# Properties predicted by machine learning for real and hypothetical materials (not first-principles results)

With ML-r²SCAN+U and HSE06, we obtain for BeLiNaF<sub>4</sub> [F-43m, no. 216] a static ε<sub>r</sub> of 4.58.
Calculations on the Ga_Ta–Ta_Ga double antisite in Ga<sub>3</sub>Ta<sub>5</sub> [I4/mcm, no. 140] (charge: 0) with ML-r2SCAN yield a close anti-site pair energy of 2.46 eV.
With ML-r²SCAN+rVV10, we obtain for Ag<sub>2</sub>Ti<sub>2</sub>KCsTe<sub>6</sub> [Pc, no. 7] an electron band mass of 1.92 m0.
Calculations on a neutral missing cerium atom (V<sub>Ce</sub>) in PuCe<sub>4</sub>O<sub>10</sub> [I4/mmm, no. 139] (Ce-rich conditions) with ML-r2SCAN yield a formation energy of 13.82 eV.
Calculations on amorphous indium-tellurium-selenium (22 at.% In, 18 at.% Te and 60 at.% Se) with ML-r2SCAN (remark: a learned potential made the glass) yield a static dielectric constant of 21.7.
With ML-r2SCAN, we obtain for the (1 0 7) facet of Au<sub>4</sub>Pd<sub>3</sub> [I4/mmm, no. 139] an E<sub>vac</sub> − E<sub>F</sub> of 5.26 eV.
With ML-HSE06, we obtain for the (10-17) facet of MgB<sub>9</sub>O [R-3m, no. 166] (from the bulk band edges) an ionisation energy of 5.64 eV.
Calculations on Na2LiTaNb2O6 [R3m] with ML-r2SCAN yield an electron band mass of 1.58 m0.
With ML-r2SCAN, we obtain for Ba1 Cu1 Ho2 O5 [C2] a clamped-ion dielectric permittivity ε(∞) of 4.77.
Calculations on Rb<sub>2</sub>Y<sub>5</sub>Te<sub>2</sub> [Cmce, no. 64] with ML-r2SCAN yield an estimated band gap of 0.00 eV.
Calculations on amorphous niobium-aluminum-nitrogen (71 at.% Nb, 25 at.% Al and 4 at.% N) with ML-r2SCAN (remark: a learned potential made the glass) yield a ΔE<sub>f</sub> of -0.13 eV atom⁻¹.
With ML-r2SCAN, we obtain for Pt<sub>3</sub>AgCuLi<sub>2</sub> [Ibam, no. 72] an estimated band gap of 0.00 eV.
With ML-HSE06, we obtain for NbKCsCl<sub>4</sub>F<sub>2</sub> [P2<sub>1</sub>/m, no. 11] an estimated band gap of 2.56 eV.
With ML-r²SCAN+rVV10, we obtain for amorphous Hf<sub>25.2</sub>Ti<sub>7.4</sub>Al<sub>6.2</sub>O<sub>34.9</sub>N<sub>26.3</sub> (remark: a learned potential made the glass) a ΔE<sub>f</sub> of -2.71 eV atom⁻¹.
With ML-r²SCAN+rVV10 with HSE06 band edges, we obtain for the Sb(01-12)–PdSe<sub>2</sub> monolayer interface (remark: this method failed a lab check) an electron injection barrier of 0.74 eV.
With ML-r²SCAN+U, we obtain for a neutral Ca vacancy in Ca2MnO4 [I4/mmm] (Ca-rich) a formation energy of 9.54 eV.